Properties predicted by machine learning for known or invented materials (not first-principles results):

GeMnFeSb (F-43m)
functional: ML-DFT (r2SCAN)
ε2^inter(2 eV): 20.2

monoclinic Ge₂PdSe₃ (P2₁/m, monoclinic)
functional: ML-r²SCAN+rVV10
elastic modulus c33: 53 GPa

CuAu6Zn8 (R-3)
functional: ML-DFT (r2SCAN)
θD: 191 K

tetragonal BaGe₂NiPt (I4̄m2, tetragonal)
functional: ML-DFT (r2SCAN)
reflectivity for light of wavelength 450 nm: 39.2 %